Surrogate-model predictions

With estimated r2SCAN+rVV10, we obtain for Fd-3m ScNi2(100) on Pna21 BeSiN2(010) (remark: this method failed a lab check: work of separation) a work of separation of 3.08 J/m2.
Calculations on a film of P-421c Pd4Se(100) on Fm-3m K2O(111) with estimated r2SCAN+rVV10 (remark: this method failed a lab check: work of separation) yield a work of separation of 1.13 J/m2.
With estimated r2SCAN+rVV10, we obtain for CuPd(110) on SrVO3(110) (cubic perovskite structure) (remark: this method has passed no lab check, and failed one on pairs that react) a work of separation of 1.29 J/m2.
Calculations on a film of Fm-3m InTe(111) on R-3m Bi(0001) with estimated r2SCAN+rVV10 yield a work of separation of 0.66 J/m2.
Calculations on a film of Pnma Ca3AsN(110) on Fm-3m CaF2(111) with estimated r2SCAN+rVV10 yield a work of separation of 0.5 J/m2.
Calculations on a film of I41/amd Mo2N(101) on R-3m RbYS2(10-14) with estimated r2SCAN+rVV10 (remark: this method failed a lab check: work of separation) yield a work of separation of 1.75 J/m2.
With estimated r2SCAN+rVV10, we obtain for the Rh(001)/Ta2O5(111) interface (remark: this method failed a lab check: a work of adhesion's change between two substrates) a work of separation of 1.4 J/m2.
With estimated r2SCAN+rVV10, we obtain for Pm-3m Sr3SnO(100) on R-3m Bi2Te3(0001) (remark: this method failed a lab check: work of separation) a work of separation of 1.15 J/m2.
With estimated r2SCAN+rVV10, we obtain for a film of C2/c LaNbO4(010) on I41/amd ZrSiO4(110) a work of separation of 0.7 J/m2.
Calculations on a film of Pmn21 Cu2HgSiS4(010) on R-3m CaCN2(11-20) with estimated r2SCAN+rVV10 yield a work of separation of 0.49 J/m2.
With estimated r2SCAN+rVV10, we obtain for a film of Fd-3m ZrW2(111) on P63/mmc Ti3AlC2(0001) a work of separation of 5.57 J/m2.
Calculations on P63/mcm Hf5Ge3(10-11) on Fm-3m Al(110) with estimated r2SCAN+rVV10 yield a work of separation of 2.83 J/m2.
With estimated r2SCAN+rVV10, we obtain for a film of P63mc Ru7B3(10-10) on P6/mmm La10Si8O3(10-10) a work of separation of 3.46 J/m2.
Calculations on I41/a CaWO4(101) on P42/mnm SnO2(110) with estimated r2SCAN+rVV10 yield a work of separation of 0.62 J/m2.
Calculations on P-4m2 AlInAs2(112) [zincblende (110)] on Cmc21 BaMgF4(010) with estimated r2SCAN+rVV10 yield a work of separation of 0.72 J/m2.
Calculations on P63/mmc Dy(10-10) on Fm-3m LaMg3(100) with estimated r2SCAN+rVV10 yield a work of separation of 1.91 J/m2.
With estimated r2SCAN+rVV10, we obtain for Fd-3m LiGa(111) on R-3m RbLaO2(0001) (remark: this method failed a lab check: work of separation) a work of separation of 0.27 J/m2.
With estimated r2SCAN+rVV10, we obtain for a film of Fm-3m Ag(111) on I4/mcm Co2B(101) a work of separation of 2.71 J/m2.
With estimated r2SCAN+rVV10, we obtain for a film of P63/mmc V2AlC(10-10) on P63/mmc PdTe(10-10) a work of separation of 1.4 J/m2.
With estimated r2SCAN+rVV10, we obtain for a film of P42/nmc ZrO2(101) on Cmcm CaPtO3(010) a work of separation of 1.33 J/m2.
With estimated r2SCAN+rVV10, we obtain for a film of I4/mmm Ba2SnO4(001) on R-3m TlErS2(0001) a work of separation of 0.23 J/m2.
With estimated r2SCAN+rVV10, we obtain for a film of P6/mmm FeSn(0001) on Pm-3m Sc3InN(111) a work of separation of 2.96 J/m2.
Calculations on the V(110)/TiAl-terminated Ti3AlC(111) interface with estimated r2SCAN+rVV10 (remark: this method has passed no lab check, and failed one on pairs that react) yield a work of separation of 4.78 J/m2.
Calculations on a film of P21/c As2Se3(010) on Fm-3m KI(110) with estimated r2SCAN+rVV10 yield a work of separation of 0.23 J/m2.
Calculations on a film of Fm-3m NiSi2(110) on F-43m GaP(100) with estimated r2SCAN+rVV10 (remark: this method failed a lab check: work of separation) yield a work of separation of 1.5 J/m2.
With estimated r2SCAN+rVV10, we obtain for a film of Pnma IrSi(011) on Fm-3m Pt(111) a work of separation of 3.67 J/m2.
Calculations on a film of P63/mmc Er(10-10) on C2/m NbSb2(20-1) with estimated r2SCAN+rVV10 yield a work of separation of 2.57 J/m2.
Calculations on C2/c Y2SiO5(11-1) on I-42m Ag2BaGeS4(110) with estimated r2SCAN+rVV10 yield a work of separation of 0.9 J/m2.
With estimated r2SCAN+rVV10, we obtain for a film of P63/mmc V2AlC(0001) on Fm-3m La(111) a work of separation of 3.16 J/m2.
With estimated r2SCAN+rVV10, we obtain for a film of Pnma NiSi(011) on R-3m As(0001) a work of separation of 1.05 J/m2.
Calculations on P63/mmc Tc(0001) on Pnma Ru2Si(100) with estimated r2SCAN+rVV10 yield a work of separation of 4.86 J/m2.
Calculations on a film of P6/mmm YCu5(0001) on Fm-3m PbSe(111) with estimated r2SCAN+rVV10 (remark: this method failed a lab check: work of separation) yield a work of separation of 1.32 J/m2.